Machine-learning estimates, not calculations

crystal	functional	remark	work of separation per unit area [J m-2]
Pm-3n V3Si(111) on P63/mmc Ti2GaC(0001)	ML-estimated r2SCAN+rVV10	-	3.96
Fm-3m Cu(100) on P21/c Ba2TiO4(10-1)	ML-estimated r2SCAN+rVV10	this method failed a lab check: work of separation	1.13
rutile IrO2(100)/hexagonal ZnO(11-20) interface	ML-estimated r2SCAN+rVV10	this method failed a lab check: work of separation	1.92
rhombohedral NiS(02-21)/L12 VRh3(100) interface	ML-estimated r2SCAN+rVV10	-	3.37